1. AlAs0.4375Sb0.5625/In0.5Al0.5As0.5P0.5 on ZnTe(001): ML-HSE06 + spin-orbit coupling (remark: this method failed a lab check) valence band offset ΔE_v (positive if lower in In0.5Al0.5As0.5P0.5) 0.30 eV
2. interface of Si1−xGex (x = 0.625) with Si1−xGex (x = 0.21875) on Si0.90625Sn0.09375(110): ML-HSE06 + spin-orbit coupling (remark: this method failed a lab check) valence band offset ΔE_v (positive if lower in Si0.78125Ge0.21875) 0.33 eV
3. interface of In0.5625Al0.1875Ga0.25As with AlP on GaAs(001): ML-HSE06 + spin-orbit coupling (remark: this method failed a lab check) valence band offset ΔE_v (positive if lower in AlP) 0.99 eV
4. interface of In0.6875Ga0.3125As0.5P0.5 with AlAs1−xPx (x = 0.4375) on AlAs0.5P0.5(110): ML-HSE06 + spin-orbit coupling (remark: this method failed a lab check) valence band offset ΔE_v (positive if lower in AlAs0.5625P0.4375) 0.85 eV
5. interface of In0.6875Al0.125Ga0.1875As with InP on Si(110): ML-HSE06 + spin-orbit coupling (remark: this method failed a lab check) valence band offset ΔE_v (positive if lower in InP) 0.47 eV
6. interface of ZnxCd1−xSe (x = 0.25) with InxAl1−xAs (x = 0.5) on In0.375Al0.625As(001): ML-HSE06 + spin-orbit coupling (remark: this method failed a lab check) valence band offset ΔE_v (positive if lower in In0.5Al0.5As) -0.53 eV
7. interface of InP with InxAl1−xAs (x = 0.4375) on In0.25Ga0.75As(110): ML-HSE06 + spin-orbit coupling (remark: this method failed a lab check) valence band offset ΔE_v (positive if lower in In0.4375Al0.5625As) -0.12 eV
8. interface of Al0.1875Ga0.8125P0.875Sb0.125 with GaP on AlP(110): ML-HSE06 + spin-orbit coupling (remark: this method failed a lab check) valence band offset ΔE_v (positive if lower in GaP) 0.32 eV
9. InP/Al0.25Ga0.75As0.0625Sb0.9375 on In0.625Ga0.375Sb(001): ML-HSE06 + spin-orbit coupling (remark: this method failed a lab check) valence band offset ΔE_v (positive if lower in Al0.25Ga0.75As0.0625Sb0.9375) -0.55 eV
10. Zn0.25Mg0.75Se/InP on InP(001): ML-HSE06 + spin-orbit coupling (remark: this method failed a lab check) valence band offset ΔE_v (positive if lower in InP) -1.07 eV
11. In0.75Ga0.25As0.625P0.375/Cd0.125Mg0.875Se on InP(001): ML-HSE06 + spin-orbit coupling (remark: this method failed a lab check) valence band offset ΔE_v (positive if lower in Cd0.125Mg0.875Se) 1.49 eV
12. interface of In0.5625Ga0.4375As0.5P0.5 with GaAs1−xSbx (x = 0.0625) on MgS0.5Se0.5(110): ML-HSE06 + spin-orbit coupling (remark: this method failed a lab check) valence band offset ΔE_v (positive if lower in GaAs0.9375Sb0.0625) -0.32 eV